## Cu2InAlSe3Te (P1)
ML-r2SCAN + SOC results
r2SCAN Eg w/ SOC: 0.64 eV

## sodium silver cadmium bromide NaAgCd2Br6 (R3)
ML-r2SCAN + SOC results
r2SCAN Eg w/ SOC: 2.19 eV

## La4Sc3NbTe2O10 (Cm)
ML-r2SCAN + SOC results
r2SCAN Eg w/ SOC: 0.70 eV

## C2H8AuIN4S2 (C2/c)
ML-r2SCAN + SOC results
r2SCAN Eg w/ SOC: 2.78 eV

## ZnCdAsH (Pmma)
ML-r2SCAN + SOC results
r2SCAN Eg w/ SOC: 0.57 eV

## KTeH5 (Pnma)
ML-r2SCAN + SOC results
r2SCAN Eg w/ SOC: 3.52 eV

## Sn14H10N4O3 (P-1)
ML-r2SCAN + SOC results
r2SCAN Eg w/ SOC: 1.16 eV

## NaRaLa(BO3)2 (P-1)
ML-r2SCAN + SOC results
r2SCAN Eg w/ SOC: 4.51 eV

## barium strontium mercury fluoride BaSrHgF6 (P-1)
ML-r2SCAN + SOC results
r2SCAN Eg w/ SOC: 3.63 eV

## sodium barium lanthanum chloride NaBaLaCl6 (P6_3mc)
ML-r2SCAN + SOC results
r2SCAN Eg w/ SOC: 4.92 eV

## C32H32P2O4Se4 (P-1)
ML-r2SCAN + SOC results
r2SCAN Eg w/ SOC: 1.54 eV

## Mn2(CO3)Cl2 (P4/mbm)
ML-r2SCAN + SOC results
r2SCAN Eg w/ SOC: 3.77 eV

## C6H4BrFO (P21/c)
ML-r2SCAN + SOC results
r2SCAN Eg w/ SOC: 3.49 eV

## potassium sodium scandium fluoride K2NaScF6 (Fm-3m)
ML-r2SCAN + SOC results
r2SCAN Eg w/ SOC: 7.80 eV

## K4Tb3FeO8 (R-3m)
ML-r2SCAN + SOC results
remark: 4f levels left out
r2SCAN Eg w/ SOC: 2.05 eV

## cesium beryllium iodide CsBeI3 (P6_3/m)
ML-r2SCAN + SOC results
r2SCAN Eg w/ SOC: 4.14 eV

## Li2Mg6Ta2SnO14 (P21/m)
ML-r2SCAN + SOC results
r2SCAN Eg w/ SOC: 4.35 eV

## magnesium thallium mercury fluoride MgTlHgF5 (P-1)
ML-r2SCAN + SOC results
r2SCAN Eg w/ SOC: 2.84 eV

## Cs4KRb3Mg4Ge4 (Amm2)
ML-r2SCAN + SOC results
r2SCAN Eg w/ SOC: 0.40 eV

## Sr2MgSiS5 (Cmc21)
ML-r2SCAN + SOC results
r2SCAN Eg w/ SOC: 2.29 eV

## SrCaAsH (P3m1)
ML-r2SCAN + SOC results
r2SCAN Eg w/ SOC: 1.97 eV

## O12H8Re2FeGe8 (C2/c)
ML-r2SCAN + SOC results
r2SCAN Eg w/ SOC: 1.25 eV

## C10H17Sb3O5S (P2_1)
ML-r2SCAN + SOC results
r2SCAN Eg w/ SOC: 3.46 eV

## cesium cadmium titanium sulfide Cs2CdTiS4 (Fddd)
ML-r2SCAN + SOC results
r2SCAN Eg w/ SOC: 2.79 eV